Estimated by a model fitted to DFT

ML-predicted r²SCAN+rVV10 run on Mg₂Sn(110) (Fm3̄m)/HgCdTe₂(112) (P4̄m2) [zincblende (110)] interface finished: interfacial work of separation = 1.15 J/m^2
ML-predicted r²SCAN+rVV10 run on Au(100) (Fm3̄m)/Zr₂Si(001) (I4/mcm) interface finished: interfacial work of separation = 4.21 J/m^2
ML-predicted r²SCAN+rVV10 run on P4/mmm CoPt(100) on P4/mbm YB4(110) finished: interfacial work of separation = 4.16 J/m^2
ML-predicted r²SCAN+rVV10 run on Pt(110) (Fm3̄m)/TaB(010) (Cmcm) interface finished: interfacial work of separation = 6 J/m^2
ML-predicted r²SCAN+rVV10 run on ThSe(100) (Fm3̄m)/ZrN(100) (Fm3̄m) interface finished: interfacial work of separation = 0.95 J/m^2
ML-predicted r²SCAN+rVV10 run on P63/mmc CuAlO2(10-10) on Fm-3m AgCl(100) finished: interfacial work of separation = 0.56 J/m^2
ML-predicted r²SCAN+rVV10 run on P21/c Pt5Se4(001) on Pnma Sb2S3(100) (remark: this method failed a lab check: work of separation) finished: interfacial work of separation = 0.45 J/m^2
ML-predicted r²SCAN+rVV10 run on LaBi(100) (Fm3̄m)/MgAu(110) (Pm3̄m) interface finished: interfacial work of separation = 1.32 J/m^2
ML-predicted r²SCAN+rVV10 run on TiAl₃(001) (I4/mmm)/Ca₂Ga₂O₅(110) (Ima2) interface (remark: this method failed a lab check: work of separation) finished: interfacial work of separation = 1.45 J/m^2
ML-predicted r²SCAN+rVV10 run on NiAl(110) coating on RuO₂(110) (rutile structure) (remark: this method has passed no lab check, and failed one on pairs that react) finished: interfacial work of separation = 2.78 J/m^2
ML-predicted r²SCAN+rVV10 run on P-3m1 BaMg2Sb2(0001) on Fddd Sc2S3(001) finished: interfacial work of separation = 0.72 J/m^2
ML-predicted r²SCAN+rVV10 run on Zr(101̄0) (P6₃/mmc)/CaSnO₃(011̄2) (R3̄) interface (remark: this method failed a lab check: work of separation) finished: interfacial work of separation = 3.4 J/m^2
ML-predicted r²SCAN+rVV10 run on Na(110) on Si3N4(10−10) (β-silicon nitride structure) (remark: this method failed its lab check) finished: interfacial work of separation = 1.21 J/m^2
ML-predicted r²SCAN+rVV10 run on Im-3m Ta(110) on P42/mnm FeF2(101) (remark: this method failed a lab check: work of separation) finished: interfacial work of separation = 2.18 J/m^2
ML-predicted r²SCAN+rVV10 run on Pa(110) (I4/mmm)/Li(100) (Im3̄m) interface finished: interfacial work of separation = 2.37 J/m^2
ML-predicted r²SCAN+rVV10 run on SrPd₂(111) (Fd3̄m)/ZnO(0001)A (P6₃mc) interface (remark: this method failed a lab check: work of separation) finished: interfacial work of separation = 2.45 J/m^2
ML-predicted r²SCAN+rVV10 run on MgB₂(101̄1) (P6/mmm)/Ta₅N₆(0001) (P6₃/mcm) interface finished: interfacial work of separation = 2.73 J/m^2
ML-predicted r²SCAN+rVV10 run on CuRhO₂(101̄4) (R3̄m)/NdPO₄(001) (P2₁/c) interface finished: interfacial work of separation = 1.04 J/m^2
ML-predicted r²SCAN+rVV10 run on MgPd(100) (Pm3̄m)/Ta₂AlC(0001) (P6₃/mmc) interface finished: interfacial work of separation = 4.28 J/m^2
ML-predicted r²SCAN+rVV10 run on Au(110) (Fm3̄m)/Os(0001) (P6₃/mmc) interface finished: interfacial work of separation = 3.27 J/m^2
ML-predicted r²SCAN+rVV10 run on LaPb₃(110) (Pm3̄m)/TiIr₃(110) (Pm3̄m) interface finished: interfacial work of separation = 3.03 J/m^2
ML-predicted r²SCAN+rVV10 run on CoGe(001) (C2/m)/SnF₃(110) (Fm3̄m) interface (remark: this method failed a lab check: work of separation) finished: interfacial work of separation = 1.27 J/m^2
ML-predicted r²SCAN+rVV10 run on Au(100) (Fm3̄m)/InGaO₃(112̄0) (P6₃/mmc) interface (remark: this method failed a lab check: work of separation) finished: interfacial work of separation = 1.16 J/m^2
ML-predicted r²SCAN+rVV10 run on YGe(111) (Cmcm)/Zr₂InN(0001) (P6₃/mmc) interface finished: interfacial work of separation = 2.94 J/m^2